ML-r2SCAN predicts that Ce2HfZn8 (space group C2/m, no. 12) has an interband ε2 (0.5 eV) of 76.
ML-optB86b-vdW gives BTe (space group P6_3/mmc, no. 194) a net magnetic moment of 0.00 μB/atom.
ML-r2SCAN shifted to the HSE06 gap gives CaGaO3 (space group R3, no. 146) a refractive index at 589 nm (along c) of 1.9.
ML-r2SCAN predicts that DyOsB4 (space group Pbam, no. 55) has a volume of 10.2 Å³/atom.